Approximate values: calculated results with some random noise added.

Density functional theory with approximate HSE06 puts the metastable transition level below conduction band (+1/0) for a Si substitutional on Zr neighboring a Ta substitutional on Zr (Si_Zr–Ta_Zr) in monoclinic ZrO2 (P2_1/c) at about 0.54 eV.
Approximate r²SCAN puts the segregation energy (from the interior of Si0.25Ge0.75) for substitutional Bi on Ge or Si sites at the Ge/Si0.25Ge0.75(001) interface (2D concentration of 1.59×10¹⁴ atoms per cm²) (remark: the alloy is an ordered stand-in) at 0.00 eV.
The value we adopt for the approximate r²SCAN+rVV10 with HSE06 band edges electron barrier from the lower sheet into the upper of monolayer phosphorene stacked on monolayer MoSeS is about 0.2 eV.
Our approximate HSE06 + spin-orbit coupling estimate of the electron barrier from the first layer into the second for the GaPSb (Sb fraction 0.4375)/InAlAs (In fraction 0.3125) heterojunction (substrate: In0.3125Al0.6875As(001)) is -0.1 eV.
For monolayer Mo0.75W0.25Te2 stacked on monolayer InSe, the electron barrier from the lower sheet into the upper expected from approximate r²SCAN+rVV10 with HSE06 band edges is 0.4 eV.
In this work, the binding energy (positive if they attract) (Ga_Zn(+1) + v_Zn(-1) → Ga_Zn–v_Zn(0)) for a Ga substitutional on Zn neighboring a missing Zn atom (Ga_Zn–V_Zn) in wurtzite ZnO at the approximate PBE0 level is 0.84 eV.
Property: transition level below conduction band (+5/+3); system: C on O's site next to Y on Zr's site in monoclinic ZrO2 (P21/c) (remark: C_O–Y_Zr(+5) may not be converged); approximate HSE06 value: 2.33 eV.
With approximate HSE06, the binding energy (positive if they attract) (C_Si(0) + Sb_Si(+1) + 2 e⁻ → C_Si–Sb_Si(-1)) for C on Si's site next to Sb on Si's site in diamond cubic Si (Fd-3m) is about 0.3 eV.
Here the hole barrier from the lower sheet into the upper for PtSSe on WS2 (remark: this method failed a lab check: barrier for holes) is given by approximate r²SCAN+rVV10 with HSE06 band edges as -0.36 eV.
The table lists the approximate PBE0 binding energy (positive if they attract) (F_O(-1) + In_Hf(-1) → F_O–In_Hf(-2)) for F on O's site next to In on Hf's site in monoclinic HfO2 (P21/c) as about 1.2 eV.
The approximate HSE06 functional places the top of the highest hop in which the guest moves for Al migration by the vacancy mechanism in CdTe (F-43m, zinc-blende, on Cd's site, paired with a vacancy of Cd, charge -1) at about 1.78 eV.
For reference, the approximate r²SCAN+rVV10 with HSE06 band edges hole barrier from the lower sheet into the upper for monolayer In2Se3-tet stacked on monolayer HfS3 (remark: this method failed a lab check: barrier for holes) is -1.00 eV.
Density functional theory with approximate r²SCAN puts the free energy of segregation to grain boundaries for the Pt(Ir) alloy at 450 K at about 0.0 eV.
Result for a Be substitutional on Al neighboring a H interstitial (Be_Al–H_i) in zinc blende AlAs (remark: Be_Al–H_i(-2) is lower with its parts further apart), approximate r²SCAN level, transition level above valence band (0/-2): 1.1 eV.
For Li as an interstitial at the interface of Si0.5Ge0.5 on Ge(001) (1.55×10¹⁴ per cm²) (remark: the alloy is an ordered stand-in), the partition energy (inside Si0.5Ge0.5 less inside Ge) at the approximate r²SCAN level of theory is about -0.2 eV.
Checked the approximate r²SCAN upper bound on the migration barrier (in all three dimensions) for K migration by the interstitial mechanism in YOF (R-3m, rhombohedral, charge +1) and got 3.87 eV.
For a system consisting of the AlInN2(110) [Pmc2_1] [wurtzite (10-10)]/CaMg2N2(10-11) [P-3m1] interface, the approximate r²SCAN+rVV10 work of separation is 1.31 J/m².
The approximate HSE06 + spin-orbit coupling data give the shift of the electron barrier for the Ga-doped a-Ti0.50Si0.50/Si contact (sample 22, dopant on Si site 3 in plane 2, with 4 Si neighbors) as about 0.50 eV.
